Machine-learning estimates, not calculations

ML-estimated r²SCAN+rVV10 run on trinickel silicide (100) [Pm-3m]/silver copper sulfide (010) [Cmcm] stack (remark: this method failed a lab check: work of separation) finished: separation work = 3.13 J/m2
ML-estimated r²SCAN+rVV10 run on lanthanum oxyorthosilicate (−101) with a titanium(0001) overlayer (remark: this method failed a lab check: a work of adhesion's change between two substrates) finished: ideal work of separation (W_sep) = 1.74 J/m2
ML-estimated r²SCAN+rVV10 run on Fm-3m InTe(111) on P63/mmc Ti2AlC(0001) finished: separation work = 2.74 J/m2
ML-estimated r²SCAN+rVV10 run on YbPd(110) [Pm-3m]/dimolybdenum carbide (111) [Pbcn] stack finished: separation work = 2.72 J/m2
ML-estimated r²SCAN+rVV10 run on Fd-3m YPt2(110) on Pnma GdAlO3(001) (remark: this method failed a lab check: work of separation) finished: separation work = 2.24 J/m2
ML-estimated r²SCAN+rVV10 run on ruthenium(10-10) [P63/mmc]/tantalum dioxide (110) [P42/mnm] stack finished: separation work = 2.44 J/m2
ML-estimated r²SCAN+rVV10 run on Pm-3m Ca3SnO(110) on Pm-3m CsCl(110) finished: separation work = 0.41 J/m2
ML-estimated r²SCAN+rVV10 run on zinc(0001) [P63/mmc]/CuPN2(101) [I-42d] stack (remark: this method failed a lab check: work of separation) finished: separation work = 2 J/m2
ML-estimated r²SCAN+rVV10 run on BaAg5(0001) [P6/mmm]/lead chlorofluoride (001) [P4/nmm] stack (remark: this method failed a lab check: work of separation) finished: separation work = 0.57 J/m2
ML-estimated r²SCAN+rVV10 run on thorium monoselenide (100) [Fm-3m]/molybdenum diboride (10-11) [R-3m] stack finished: separation work = 3.06 J/m2
ML-estimated r²SCAN+rVV10 run on titanium diboride (10-11) [P6/mmm]/palladium diselenide (001) [Pbca] stack (remark: this method failed a lab check: work of separation) finished: separation work = 1.55 J/m2
ML-estimated r²SCAN+rVV10 run on Cu(001) on C(111) (diamond structure) (remark: this method failed its lab check) finished: ideal work of separation (W_sep) = 1.56 J/m2
ML-estimated r²SCAN+rVV10 run on F-43m BN(100) on F-43m BeS(110) finished: separation work = 0.96 J/m2
ML-estimated r²SCAN+rVV10 run on Nb3Au(100) [Pm-3n]/CuBS2(101) [I-42d] stack (remark: this method failed a lab check: work of separation) finished: separation work = 2.71 J/m2
ML-estimated r²SCAN+rVV10 run on Pt3Ge2(100) [Pnma]/yttrium oxyfluoride (0001) [R-3m] stack (remark: this method failed a lab check: work of separation) finished: separation work = 0.45 J/m2
ML-estimated r²SCAN+rVV10 run on N-terminated ditantalum nitride (−12−11) with a titanium(0001) overlayer (remark: this method has passed no lab check, and failed one on pairs that react) finished: ideal work of separation (W_sep) = 4.72 J/m2